Rough figures, taken from calculations and perturbed at random

When the calcium–strontium complex (Ca_{Hf}–Sr_{Hf}) in monoclinic hafnium oxide is calculated with approximate hybrid DFT (HSE06) (remark: the host may rearrange around Ca_Hf–Sr_Hf(-1); the host may rearrange around Ca_Hf–Sr_Hf(-2)), the (-/2-) thermodynamic transition level above the valence band edge is 0.48 eV.

We ran approximate hybrid DFT (HSE06) on Ta on Zr's site next to interstitial H in monoclinic ZrO2 (P21/c) and found that its (0/-) thermodynamic transition level above the valence band edge is 4.78 eV.

When the chlorine–oxygen complex (Cl_{O}–O_{i}) in alpha-alumina is calculated with approximate hybrid DFT (HSE06), the (+/-) thermodynamic transition level above the valence band edge is 3.82 eV.

When the lithium–lithium complex (Li_{Ga}–Li_{Ga}) in wurtzite gallium nitride (P6_3mc, #186) is calculated with approximate hybrid DFT (HSE06) (remark: Li_Ga–Li_Ga(-4) may not be converged), the (3-/4-) thermodynamic transition level above the valence band edge is 2.55 eV.

When interstitial copper in alpha-quartz silica (P3_221, #154) is calculated with approximate hybrid DFT (HSE06) (remark: the host may rearrange around Cu_i(-1)), the (+/-) thermodynamic transition level above the valence band edge is 6.3 eV.

When the calcium–vacancy complex (Ca_{Ga}–V_{Ga}) in monoclinic gallium oxide is calculated with approximate hybrid DFT (HSE06) (remark: Ca_Ga–v_Ga(-3) may not be converged; Ca_Ga–v_Ga(-4) may not be converged; Ca_Ga–v_Ga can rearrange into a lower defect), the (3-/4-) thermodynamic transition level above the valence band edge is 2.17 eV.